Rough figures, taken from calculations and perturbed at random

Calculations on migration of the Zn interstitial in AlN (charge state +2) with approximate r2SCAN meta-GGA yield a migration barrier in the (0 0 1) plane of 1.05 eV.
Calculations on the Cl–Mg complex (Cl$_\text{O}$–Mg$_\text{Al}$) in corundum (Al$_2$O$_3$) with approximate HSE06 hybrid DFT yield a pairing energy (energy released on pairing) for neutral defects of 8.1 eV.
Calculations on the C–Na complex (C$_\text{Si}$–Na$_\text{i}$) in α-quartz SiO$_2$ with approximate HSE06 hybrid DFT (remark: the host may rearrange around C_Si–Na_i(-2); some electrons of C_Si–Na_i(-2) may be the host's own; C_Si–Na_i can rearrange into a lower defect; the host may rearrange around Na_i(-1)) yield a pairing energy (energy released on pairing) for (C$_\text{Si}$-Na$_\text{i}$)$^{2-}$ formed from C$_\text{Si}^{0}$ + Na$_\text{i}^{-}$ + e⁻ of 2.5 eV.
Calculations on Sn on Hf's site next to interstitial F in monoclinic HfO2 [P21/c] with approximate HSE06 hybrid DFT (remark: Sn_Hf–F_i(+1) can rearrange into a lower defect; Sn_Hf–F_i(+1) is lower with its parts further apart; Sn_Hf–F_i can rearrange into a lower defect; F_i(+1) can rearrange into a lower defect; F_i can rearrange into a lower defect) yield a pairing energy (energy released on pairing) for (Sn$_\text{Hf}$-F$_\text{i}$)$^{+}$ formed from Sn$_\text{Hf}^{0}$ + F$_\text{i}^{+}$ of 0.18 eV.
Calculations on the Zr–Zr complex (Zr$_\text{Y}$–Zr$_\text{Y}$) in cubic Y$_2$O$_3$ with approximate HSE06 hybrid DFT yield a pairing energy (energy released on pairing) for (Zr$_\text{Y}$-Zr$_\text{Y}$)$^{-}$ formed from Zr$_\text{Y}^{-}$ + Zr$_\text{Y}^{0}$ of -0.53 eV.
With approximate r2SCAN meta-GGA, we obtain for migration of the Hf interstitial in fluorite-type CaF$_2$ (charge state +4) (remark: 3 of the search's elastic bands or relaxations gave no result, which could hide a lower path; In r2SCAN a form with the displaced host atom further from the guest, or the host further rearranged, lies up to 0.7 eV below the lowest compact form; The r2SCAN search in 324 sites also met a path whose top is at only about 2.3 eV) a ΔE$_m$ for 3D migration of 3.21 eV.
Calculations on the Be–vacancy pair moving on the In sublattice in bixbyite In$_2$O$_3$ (charge state -4) with approximate r2SCAN meta-GGA (remark: The guest and the vacancy have formal charges of one sign, so they may repel, and be kept together only by the definition) yield a ΔE$_m$ for 3D migration of 1.94 eV.
Calculations on the In–vacancy complex (In$_\text{Ga}$–V$_\text{Ga}$) in GaN with approximate HSE06 hybrid DFT (remark: In_Ga–v_Ga can rearrange into a lower defect) yield a pairing energy (energy released on pairing) for (In$_\text{Ga}$-V$_\text{Ga}$)$^{3-}$ formed from In$_\text{Ga}^{0}$ + V$_\text{Ga}^{3-}$ of 0.28 eV.
Calculations on an As antisite on the Ga site in GaAs with approximate HSE06 hybrid DFT yield a double donor level (2+/+) above E$_v$ of 0.51 eV.
Calculations on vanadium substituting for Si neighboring H in an interstitial position in 4H-SiC with approximate HSE06 hybrid DFT yield a pairing energy (energy released on pairing) for neutral defects of 2.43 eV.
Calculations on the B–C complex (B$_\text{Si}$–C$_\text{N}$) in Si$_2$N$_2$O [Cmc2$_1$, orthorhombic] with approximate HSE06 hybrid DFT (remark: B_Si–C_N(+2) has rearranged away from the named sites; the host may rearrange around B_Si–C_N(+2); B_Si–C_N can rearrange into a lower defect) yield a transition level (2+/0) above E$_v$ of 1.09 eV.
With approximate HSE06 hybrid DFT, we obtain for the Ta–Y complex (Ta$_\text{Hf}$–Y$_\text{Zr}$) in ordered Hf$_{0.5}$Zr$_{0.5}$O$_2$ [Pc, monoclinic] (chemically ordered alloy) (remark: some electrons of Ta_Hf–Y_Zr(-4) may be the host's own; some electrons of Ta_Hf–Y_Zr(-5) may be the host's own; Ta_Hf–Y_Zr(-5) may not be converged) a transition level (4-/5-) above E$_v$ of 5.4 eV.
Calculations on migration of the In interstitial in monoclinic ZrO$_2$ (charge state +1) with approximate r2SCAN meta-GGA yield a migration barrier in the (1 0 0) plane of 2.43 eV.
Calculations on the Li–Zr complex (Li$_\text{Ga}$–Zr$_\text{Ga}$) in monoclinic Ga$_2$O$_3$ with approximate HSE06 hybrid DFT yield a pairing energy (energy released on pairing) for (Li$_\text{Ga}$-Zr$_\text{Ga}$)$^{2+}$ formed from Li$_\text{Ga}^{+}$ + Zr$_\text{Ga}^{+}$ of 0.32 eV.
Calculations on the vacancy–H complex (V$_\text{La}$–H$_\text{i}$) in A-La$_2$O$_3$ with approximate HSE06 hybrid DFT yield a transition level (2-/4-) above E$_v$ of 4.05 eV.
With approximate r2SCAN meta-GGA, we obtain for migration of the Ar interstitial in GaP (charge state 0) a ΔE$_m$ for 3D migration of 0.36 eV.
Calculations on the Mg–Mg complex (Mg$_\text{Si}$–Mg$_\text{Si}$) in β-Si$_3$N$_4$ with approximate HSE06 hybrid DFT (remark: the host may rearrange around Mg_Si–Mg_Si(0)) yield a pairing energy (energy released on pairing) for neutral defects of 1.74 eV.
With approximate HSE06 hybrid DFT, we obtain for the C–vacancy pair (C$_\text{Ge}$–V$_\text{Ge}$) in Ge an acceptor level (0/-) above E$_v$ of 0.86 eV.
Calculations on migration of the Pd interstitial in zircon-type HfSiO$_4$ (charge state +2) with approximate r2SCAN meta-GGA yield a migration barrier along [0 0 1] of 1.06 eV.
Calculations on Nb on Ti's site next to Y on Ti's site in anatase TiO2 [I41/amd] with approximate HSE06 hybrid DFT yield a pairing energy (energy released on pairing) for (Nb$_\text{Ti}$-Y$_\text{Ti}$)$^{+}$ formed from Nb$_\text{Ti}^{+}$ + Y$_\text{Ti}^{0}$ of -0.38 eV.
With approximate r2SCAN meta-GGA, we obtain for migration of the Ti interstitial in MgO (charge state +4) (remark: In r2SCAN another form that isn't compact lies up to 0.3 eV below the one that the barrier counts from) a ΔE$_m$ for 3D migration of 2.64 eV.
Calculations on the F–Ta complex (F$_\text{S}$–Ta$_\text{Mo}$) in molybdenite (MoS$_2$) [P6$_3$/mmc, hexagonal] with approximate HSE06 hybrid DFT yield a pairing energy (energy released on pairing) for n-type limit, E$_F$ = E$_c$ of 0.39 eV.
With approximate HSE06 hybrid DFT, we obtain for the Al–P complex (Al$_\text{Si}$–P$_\text{Si}$) in zircon (ZrSiO$_4$) (remark: some electrons of P_Si(-3) may be the host's own) a pairing energy (energy released on pairing) for Fermi level at the host's own trapped electron's level of -0.61 eV.
Calculations on the Al–Au complex (Al$_\text{Si}$–Au$_\text{Si}$) in Si with approximate HSE06 hybrid DFT yield a pairing energy (energy released on pairing) for (Al$_\text{Si}$-Au$_\text{Si}$)$^{-}$ formed from Al$_\text{Si}^{-}$ + Au$_\text{Si}^{0}$ of 1.02 eV.
Calculations on the vacancy–H complex (V$_\text{Ge}$–H$_\text{i}$) in hexagonal GeO$_2$ with approximate HSE06 hybrid DFT (remark: v_Ge–H_i can rearrange into a lower defect; v_Ge can rearrange into a lower defect) yield a pairing energy (energy released on pairing) for (V$_\text{Ge}$-H$_\text{i}$)$^{-}$ formed from V$_\text{Ge}^{2-}$ + H$_\text{i}^{+}$ of 3.45 eV.
With approximate HSE06 hybrid DFT, we obtain for migration of the P interstitial in rhombohedral YOF (charge state -1) a ΔE$_m$ for 3D migration of 0.62 eV.
Calculations on Ga migration by the interstitial mechanism in C [Fd-3m] (diamond-cubic, charge +1) with approximate r2SCAN meta-GGA yield a migration barrier along [0 1 1] of 3.58 eV.
Calculations on As on Te's site next to As on Te's site in zinc-blende CdTe [F-43m] with approximate HSE06 hybrid DFT (remark: a lower state of As_Te–As_Te(-1) may be missing) yield a pairing energy (energy released on pairing) for (As$_\text{Te}$-As$_\text{Te}$)$^{-}$ formed from As$_\text{Te}^{-}$ + As$_\text{Te}^{0}$ of 0.15 eV.
Calculations on Mg on In's site next to a vacancy of In in zinc-blende InP [F-43m] with approximate HSE06 hybrid DFT (remark: Mg_In–v_In(0) can rearrange into a lower defect; the host may rearrange around Mg_In–v_In(0); Mg_In–v_In can rearrange into a lower defect) yield a transition level (0/3-) above E$_v$ of 0.9 eV.
With approximate HSE06 hybrid DFT, we obtain for migration of the Mo interstitial in zinc blende BN (charge state +2) a ΔE$_m$ for 3D migration of 2.09 eV.
Calculations on the In–K complex (In$_\text{Sn}$–K$_\text{Sn}$) in α-SnO [P4/nmm, tetragonal] with approximate HSE06 hybrid DFT yield a pairing energy (energy released on pairing) for (In$_\text{Sn}$-K$_\text{Sn}$)$^{2-}$ formed from In$_\text{Sn}^{-}$ + K$_\text{Sn}^{-}$ of -0.12 eV.
With approximate HSE06 hybrid DFT, we obtain for migration of the Ti interstitial in bulk 2H-WS$_2$ (charge state +1, unpaired electrons: 3) a migration barrier in the (0 0 1) plane of 0.66 eV.